Surrogate-model predictions

Task: estimate the ML-estimated r²SCAN+rVV10 result for Fm-3m Ni(111) on P-3m1 Nd2O3(0001) (remark: this method failed a lab check: work of separation).
Answer: work of separation 1.51 J m⁻²